Approximate values: calculated results with some random noise added.

The approximate hybrid DFT (HSE06) result for the metastable transition level above valence band (0/-1) of C substituting for La (C_La) in A-type La2O3 (remark: C_La can rearrange into a lower defect) is 3.50 eV.
Based on approximate DFT (r2SCAN), the metastable transition level above valence band (+3/+2) for F on C's site next to Si on C's site in 4H-SiC (P63mc) is estimated at 0.06 eV.
We report the approximate hybrid DFT (HSE06) metastable transition level above valence band (+3/+2) for a Si–Hf defect pair (Si_La–Hf_La) in A-La2O3 as about -0.08 eV.
Modelling a Hf–Ge defect pair (Hf_Y–Ge_Y) in cubic Y2O3 with approximate DFT (r2SCAN), one finds that the metastable transition level above valence band (+2/+1) is 3.43 eV.
